TiSi<sub>2</sub>(010) [Cmcm]/cubic InSb(110) Schottky contact | ML-r2SCAN+rVV10 with HSE06 band edges (remark: this method failed a lab check) | φ<sub>Bn</sub> -0.14 eV
fcc Cu(100)/orthorhombic BaB<sub>2</sub>Se<sub>6</sub>(001) Schottky contact | ML-r2SCAN+rVV10 with HSE06 band edges (remark: this method failed a lab check) | φ<sub>Bn</sub> 1.17 eV
TiSi<sub>2</sub>(001) [Cmcm]/M'-GdTaO<sub>4</sub>(11-1) Schottky contact | ML-r2SCAN+rVV10 with HSE06 band edges (remark: this method failed a lab check; 4f levels left out) | φ<sub>Bn</sub> 1.27 eV
R-3m PtCoO2(0001) on P21/c ZrO2(11-1) | ML-r2SCAN+rVV10 with HSE06 band edges (remark: this method failed a lab check) | φ<sub>Bn</sub> 2.02 eV
P21/m ZrTe3(001) on R-3m KLuS2(10-11) | ML-r2SCAN+rVV10 with HSE06 band edges (remark: this method failed a lab check) | φ<sub>Bn</sub> 2.47 eV
bcc K(110)/cubic GaAs(100) Schottky contact | ML-r2SCAN+rVV10 with HSE06 band edges (remark: this method failed a lab check) | φ<sub>Bn</sub> 0.58 eV
orthorhombic ZrGe<sub>2</sub>(010)/orthorhombic InGaN<sub>2</sub>(010) [wurtzite (10-10)] Schottky contact | ML-r2SCAN+rVV10 with HSE06 band edges (remark: this method failed a lab check) | φ<sub>Bn</sub> -0.13 eV
hexagonal Ru(10-10)/hexagonal GaN(11-20) Schottky contact | ML-r2SCAN+rVV10 with HSE06 band edges (remark: this method failed a lab check) | φ<sub>Bn</sub> 1.28 eV
rutile RuO<sub>2</sub>(100)/tetragonal Ba<sub>3</sub>In<sub>2</sub>O<sub>6</sub>(001) Schottky contact | ML-r2SCAN+rVV10 with HSE06 band edges (remark: this method failed a lab check) | φ<sub>Bn</sub> 0.60 eV
Pnma Ir2Si(010) on F-43m InP(110) | ML-r2SCAN+rVV10 with HSE06 band edges (remark: this method failed a lab check) | φ<sub>Bn</sub> 0.20 eV
marcasite-type CuSe<sub>2</sub>(010)/hexagonal Al<sub>5</sub>C<sub>3</sub>N(0001) Schottky contact | ML-r2SCAN+rVV10 with HSE06 band edges (remark: this method failed a lab check) | φ<sub>Bn</sub> 1.92 eV
tetragonal Ba<sub>2</sub>Nb<sub>5</sub>O<sub>9</sub>(001)/hexagonal ZnS(0001)A [4H polytype] Schottky contact | ML-r2SCAN+rVV10 with HSE06 band edges (remark: this method failed a lab check) | φ<sub>Bn</sub> 0.61 eV
hexagonal VB<sub>2</sub>(10-11)/cubic BP(111)B Schottky contact, fit 2 | ML-r2SCAN+rVV10 with HSE06 band edges (remark: this method failed a lab check) | φ<sub>Bn</sub> 1.17 eV
Fm-3m Cu(100) on P-3m1 Ge2Sb2Te5(0001) | ML-r2SCAN+rVV10 with HSE06 band edges (remark: this method failed a lab check) | φ<sub>Bn</sub> -0.03 eV
MAX-phase Ti<sub>2</sub>GaN(0001)/monoclinic Y<sub>2</sub>SiO<sub>5</sub>(10-1) Schottky contact | ML-r2SCAN+rVV10 with HSE06 band edges (remark: this method failed a lab check) | φ<sub>Bn</sub> 1.52 eV
tetragonal NbP(001)/cubic SrTiO<sub>3</sub>(100) Schottky contact | ML-r2SCAN+rVV10 with HSE06 band edges (remark: this method failed a lab check) | φ<sub>Bn</sub> 0.27 eV
Fd-3m HfW2(100) on I-4 Cu2ZnSnS4(100) | ML-r2SCAN+rVV10 with HSE06 band edges (remark: this method failed a lab check) | φ<sub>Bn</sub> 0.37 eV
β′-NbRu(111)/rhombohedral NaErS<sub>2</sub>(10-14) Schottky contact | ML-r2SCAN+rVV10 with HSE06 band edges (remark: this method failed a lab check; 4f levels left out) | φ<sub>Bn</sub> 0.65 eV
cubic ZrB<sub>12</sub>(111)/orthorhombic Te<sub>2</sub>SO<sub>7</sub>(010) Schottky contact | ML-r2SCAN+rVV10 with HSE06 band edges (remark: this method failed a lab check) | φ<sub>Bn</sub> 1.63 eV
rutile RuO<sub>2</sub>(100)/orthorhombic Sr<sub>2</sub>Ta<sub>2</sub>O<sub>7</sub>(010) Schottky contact | ML-r2SCAN+rVV10 with HSE06 band edges (remark: this method failed a lab check) | φ<sub>Bn</sub> 2.32 eV
cubic SrPd<sub>2</sub>(110)/tetragonal Y<sub>2</sub>Ge<sub>2</sub>O<sub>7</sub>(101) Schottky contact | ML-r2SCAN+rVV10 with HSE06 band edges (remark: this method failed a lab check) | φ<sub>Bn</sub> 1.30 eV
cubic HoTe(100)/rhombohedral AgInO<sub>2</sub>(11-20) Schottky contact, fit 2 | ML-r2SCAN+rVV10 with HSE06 band edges (remark: this method failed a lab check; 4f levels left out) | φ<sub>Bn</sub> -0.25 eV
fcc Pd(111)/hexagonal ZnO(11-20) Schottky contact | ML-r2SCAN+rVV10 with HSE06 band edges (remark: this method failed a lab check) | φ<sub>Bn</sub> 0.56 eV
body-centered tetragonal In(001)/trigonal InSiTe<sub>3</sub>(0001) Schottky contact | ML-r2SCAN+rVV10 with HSE06 band edges (remark: this method failed a lab check) | φ<sub>Bn</sub> 0.01 eV
cubic LaSb(100)/cubic BP(100) Schottky contact | ML-r2SCAN+rVV10 with HSE06 band edges (remark: this method failed a lab check) | φ<sub>Bn</sub> 1.20 eV
tetragonal PaAs<sub>2</sub>(001)/cubic Li<sub>2</sub>Te(110) Schottky contact | ML-r2SCAN+rVV10 with HSE06 band edges (remark: this method failed a lab check) | φ<sub>Bn</sub> 1.71 eV
CsCl-type SmRh(100)/rhombohedral Th<sub>3</sub>N<sub>4</sub>(0001) Schottky contact | ML-r2SCAN+rVV10 with HSE06 band edges (remark: this method failed a lab check; 4f levels left out) | φ<sub>Bn</sub> 0.93 eV
hexagonal Cr<sub>2</sub>AlC(10-10)/cubic Xe(100) Schottky contact | ML-r2SCAN+rVV10 with HSE06 band edges (remark: this method failed a lab check) | φ<sub>Bn</sub> 2.82 eV
I4/mmm WSi2(001) on I4/mmm Ba2HfS4(001) | ML-r2SCAN+rVV10 with HSE06 band edges (remark: this method failed a lab check) | φ<sub>Bn</sub> -0.57 eV
Fm-3m Ag(100) on Pnnm PtO2(110) | ML-r2SCAN+rVV10 with HSE06 band edges (remark: this method failed a lab check) | φ<sub>Bn</sub> 1.04 eV
Pm-3m LuMg(100) on R3m BaTiO3(11-20) | ML-r2SCAN+rVV10 with HSE06 band edges (remark: this method failed a lab check) | φ<sub>Bn</sub> 0.27 eV
P-3m1 PtSe2(0001) on Fm-3m GeTe(111) | ML-r2SCAN+rVV10 with HSE06 band edges (remark: this method failed a lab check) | φ<sub>Bn</sub> 0.48 eV